Estimates, from a fitted model

# ML-estimated band gap [electronvolts]; ML-estimated average atomic volume [Å³/atom]
LiSb3(BiO3)4 = 3.0, 15.05
CSe0.05S0.95O = 5.3, 21.4
Cs3Bi0.68Sb1.32Br9 = 2.4, 38.3
Sr3F3BiSe3 = 1.4, 22.8
TlSn3Ir2O12 = 1.2, 11.92
SnMo2O8 = 3.5, 15.31
SrScCuSe3 = 1.7, 22.6
SiGeS3.94Se0.06 = 3.4, 23.4